Values estimated by a neural network for known or invented materials.

Q: What does ML-r²SCAN+rVV10 with HSE06 band edges give for a film of tetragonal Mo2B (001) on cubic BN (110) (remark: this method failed a lab check)?
A: The electron barrier is 3.1 eV.